- tetragonal BaPd2In2 [P4/nmm, No. 129], (100) slab: ML-r²SCAN+rVV10 E_surf 0.95 J m⁻²
- tetragonal Ba4ZnGa3 [P4/mmm, No. 123]: ML-r²SCAN Drude plasma frequency 3.83 eV
- monoclinic TiTa3C4 [C2/m, No. 12]: ML-r²SCAN predicted band gap 0.00 eV
- Sc2Sn2O7 [C2/m]: ML-r²SCAN+U shear elastic modulus 42.6 GPa
- LaSn on amorphous HfSiO4: ML-r²SCAN (remark: a learned potential made the glass) rigid work of separation 1.89 J m⁻²
- SiGe(001) covered by ZrH: ML-r²SCAN with HSE06 band edges (remark: this method failed a lab check) n-SBH 0.48 eV
- trigonal K6YHf2Te6Cl3 [P-31m, No. 162]: ML-r²SCAN+rVV10 bulk elastic modulus 29.7 GPa
- interface of Zn0.5Cd0.5Se with Zn0.6875Cd0.3125Se, (110) orientation, at the in-plane lattice constant of InP: ML-HSE06 with spin–orbit coupling (remark: this method failed a lab check) valence band step from Zn0.6875Cd0.3125Se to Zn0.5Cd0.5Se -0.04 eV
- orthorhombic La18Co2Ge3Te20 [Fmm2, No. 42], pair of Te_Co and Co_Te antisite defects, charge: 0: ML-r²SCAN+rVV10 energy required to interchange two atoms on nearby lattice sites 2.59 eV
- 6H-SiC(0001) covered by RhO2: ML-r²SCAN specific interfacial energy -4.77 J m⁻²
- tetragonal Cu2MgSiSe4 [I-42m, No. 121]: ML-HSEsol total (electronic + ionic) dielectric constant 8.4
- monoclinic Ca2AlSnN [P21/m, No. 11], (012) slab: ML-r²SCAN ionisation energy 3.44 eV
- Ti3MnC2H [Pbcm]: ML-r²SCAN Drude plasma frequency 2.30 eV
- tetragonal La2NO2 [I4/mmm, No. 139], (101) slab: ML-r²SCAN+rVV10 WF 2.77 eV
- monoclinic digallium triselenide [C2/c, No. 15], Ga-on-Se antisite defect: ML-r²SCAN+rVV10 with HSE06 band edges (remark: further charges may be stable) acceptor level (0/1-) above Ev 1.40 eV
- AlGaN2(0001) covered by Rh2Sb: ML-r²SCAN with HSE06 band edges (remark: this method failed a lab check) n-SBH 1.49 eV
- amorphous silicon yttrium oxide (Si0.86Y0.14O1.93): ML-r²SCAN (remark: a learned potential made the glass) predicted gap with tail states 4.92 eV
- LuS(100)/Si3Ge(210) [diamond structure (310)] Schottky contact: ML-r²SCAN+rVV10 with HSE06 band edges (remark: this method failed a lab check) n-SBH 0.68 eV
- amorphous lanthanum silicon scandium oxide (La0.41Si0.37Sc0.22O1.685): ML-HSE (remark: a learned potential made the glass) predicted gap with tail states 5.61 eV
- monoclinic Cs3NiHgBr7 [P21, No. 4]: ML-r²SCAN shear elastic modulus 6.1 GPa
- MoSe2 monolayer on an In(001) electrode: ML-r²SCAN+rVV10 unrelaxed W_sep 0.41 J m⁻²
- hexagonal Co(0001)/GdAlO3(110): ML-r²SCAN+rVV10 (remark: this method failed a lab check) separation work 1.42 J m⁻²
- orthorhombic CeBr2 [Pbca, No. 61], temperature: 300 K: ML-r²SCAN lattice thermal conductivity without isotope scattering 1.09 W m-1 K-1
- amorphous aluminum silicon titanium oxide (Al0.48Si0.45Ti0.07O1.76): ML-r²SCAN (remark: a learned potential made the glass) predicted gap with tail states 3.22 eV